Learned estimates of DFT results for known or invented materials.

| Formula | Symmetry | System | Theory | Remark | Result |
|---|---|---|---|---|---|
| Ti2MoTc2 | R-3m, No. 166 | - | ML-r²SCAN | - | estimated band gap 0.00 eV |
| DyCuO3 | R3, No. 146 | - | ML-r2SCAN+U | - | hole mass 5.5 m_e |
| WC-type MoP(10-10)/cubic AlP(110) stack | - | - | ML-r2SCAN+rVV10 with HSE06 band edges | this method failed a lab check | electron barrier 0.57 eV |
| Nb3Al on HfO2 | - | - | ML-r²SCAN | a learned potential made the glass | unrelaxed work of separation 2.47 J/m² |
| amorphous Ba0.55Ti0.45O1.055N0.264 | - | - | ML-r2SCAN+rVV10 | a learned potential made the glass | density 4.79 g/cm³ |
| Pt3Sn(111) in contact with baddeleyite-structured ZrO2(111) | - | - | ML-r2SCAN+rVV10 with HSE06 band edges | - | electron barrier 1.85 eV |
| 1L-TiS3 on a Ru(0001) electrode | - | - | ML-r2SCAN+rVV10 with HSE06 band edges | this method failed a lab check | electron barrier 0.09 eV |
| Fr2CsPrF6 | P2_1/m, No. 11 | - | ML-HSE06 | - | electronic permittivity 2.24 |
| Ga2AgSn6PtAu | P4mm, No. 99 | - | ML-r²SCAN | - | plasma frequency 5.49 eV |
| amorphous Si4Se67S29 | - | - | ML-r²SCAN | a learned potential made the glass | static dielectric constant 6.52 |
| Re3Co3C | Fd-3m, No. 227 | Co and Re on each other's sites, charge: 0 | ML-r²SCAN | - | energy to exchange two nearby atoms 0.63 eV |
| film of hexagonal MgB2(10-11) on cubic MgPd(111) | - | - | ML-r2SCAN+rVV10 | this method failed a lab check | work of separation 2.67 J/m² |
| HfTi2N3 | Immm, No. 71 | - | ML-r²SCAN | - | resistivity at 300 K 22.7 μΩ cm |
| BaY on SiO2 | - | - | ML-r²SCAN | a learned potential made the glass; this method failed a lab check | effective work function 2.81 eV |
| LaScCICl | Pnma, No. 62 | - | ML-r2SCAN+rVV10 | - | mean electron effective mass 0.77 electron masses |
| PtSe3 | P2_1/m, No. 11 | - | ML-r2SCAN, from the Fermi surface | - | mean plasma frequency 1.34 eV |